Machine-learning estimates, not calculations

compound; symmetry; system; functional; result
beta-Ga2O3; C2/m; Cl_O substitutional defect directly beside substitutional Nb on the Ga site; surrogate HSE06; binding energy of the neutral pair -0.03 eV
4H-SiC; P63mc; vacant Si site next to interstitial Ni; ML-estimated HSE06; pair binding energy (v_Si(0) + Ni_i(0) → v_Si–Ni_i(0)) 3.08 eV
monoclinic HfO2; -; Hf_O substitutional defect directly beside N at a site normally held by O; surrogate HSE06; energy gain upon Hf_O(+4) + N_O(-1) → Hf_O–N_O(+3) 2.25 eV
α-Al2O3; -; Sn-on-Al substitution and Sb on the Al sublattice on neighbouring sites; ML-HSE06; binding energy for all-neutral constituents 0.48 eV